These calculated values have been blurred a little, so none is exact.

When a film of Sr3BiN(100) on SrMoO4(001) is treated with approximate r²SCAN+rVV10 with HSE06 band edges, the valence-band edge of Sr3BiN above that of SrMoO4 is 4.2 eV.
Our approximate r²SCAN+rVV10 with HSE06 band edges estimate of the conduction-band edge of ZrSeS above that of Mo0.25W0.75Se2 for a ZrSeS/W0.75Mo0.25Se2 heterobilayer is about -0.9 eV.
The ΔE_m for migration in the (0 0 1) plane for Cr_i diffusion in 4H-SiC (q = 0) (remark: At the highest saddle the closed shell isn't the lowest electronic state; If the spin changes on the way, to 2 unpaired electrons, the barrier in r2SCAN in the smaller cell could be as low as 3.01 eV; If the spin changes on the way, to 4 unpaired electrons, the barrier in r2SCAN could be as low as 2.60 eV; If the spin changes on the way, to 4 unpaired electrons, the barrier in HSE06 could be as low as 2.50 eV), according to approximate HSE06, is about 3.24 eV.
System: the junction between the In0.5Al0.5As layer and the underlying (001)-oriented In0.5Ga0.5As; functional: approximate HSE06; valence-band edge of In0.5Al0.5As above that of In0.5Ga0.5As: about -0.25 eV.
